Predictions of a model fitted to DFT:

Fr<sub>2</sub>Ir<sub>3</sub>CrF<sub>12</sub> (No. 166) was studied in ML-r²SCAN+U, where its estimated VBM–CBM gap equals 0.19 eV. Within ML-r²SCAN+rVV10, Ga6H14La2O2Se (P-1) is found to have an estimated VBM–CBM gap of 2.98 eV. Within ML-DFT (r2SCAN), Y<sub>3</sub>Ni<sub>4</sub>In<sub>4</sub> (No. 71) is found to have an estimated VBM–CBM gap of 0.00 eV. Within ML-vdW-DF-cx, NbSe3 (P21/m) is found to have an estimated VBM–CBM gap of 0.00 eV.